* Ag4Ir5Co (C2/m, #12): ML-DFT-r2SCAN absorption cross section per unit volume of a small sphere in water from 400 to 700 nm 12.1 μm²/μm³
* La2PdSn3 (Cm, #8): ML-DFT-r2SCAN absorption cross section per unit volume of a small sphere in water from 400 to 700 nm 15.1 μm²/μm³
* LaCo5 (Cmmm, #65): ML-DFT-r2SCAN absorption cross section per unit volume of a small sphere in water from 400 to 700 nm 13.8 μm²/μm³
* SrY3 (P-6m2, #187): ML-DFT-r2SCAN absorption cross section per unit volume of a small sphere in water from 400 to 700 nm 22.2 μm²/μm³
* Ta2Ni9Zn (P4/mmm, #123): ML-DFT-r2SCAN absorption cross section per unit volume of a small sphere in water from 400 to 700 nm 8.99 μm²/μm³
* BaNiSnIn (Cmcm, #63): ML-r2SCAN+rVV10 absorption cross section per unit volume of a small sphere in water from 400 to 700 nm 19.1 μm²/μm³
* La4ScCr2S2 (P4/mbm, #127): ML-r2SCAN+rVV10 absorption cross section per unit volume of a small sphere in water from 400 to 700 nm 21.1 μm²/μm³
* InNaCu2 (P4/nmm, #129): ML-DFT-r2SCAN absorption cross section per unit volume of a small sphere in water from 400 to 700 nm 26.4 μm²/μm³